Machine-learning estimates, not calculations

We ran surrogate r2SCAN on substitutional Co on the Si sublattice diffusing with a Si vacancy in NiSi2 (fluorite-type) and found that its diffusion barrier is 2.01 eV.
We ran estimated HSE06 on In on Zn's site next to K on Zn's site in wurtzite ZnO and found that its binding energy (positive if they attract) (between neutral defects) is 2.97 eV.
We ran estimated HSE06 on Li occupying one Hf site directly beside an empty O lattice site in monoclinic HfO2 and found that its binding energy for Li_Hf(-1) + v_O(+2) → Li_Hf–v_O(+1) is 1.75 eV.
When the Zr_Ga-F_i complex in wurtzite GaN is calculated with ML-estimated HSE06, the binding energy associated with Zr_Ga(+1) + F_i(+1) → Zr_Ga–F_i(+2) is 0.04 eV.